Machine-learning estimates, not calculations

4H-SiC, vacancy left by a missing Si atom next to P at a site normally held by Si / estimated HSE06 (remark: shallow levels aren't counted) / location of ε(-1/-2) above the valence band edge: 2.32 eV
monoclinic HfO2 in P21/c, Ti on the Hf site next to an extra, interstitial Cu atom / ML-predicted HSE06 / binding energy (attraction positive) for Ti_Hf(-1) + Cu_i(-1) → Ti_Hf–Cu_i(-2): 0.27 eV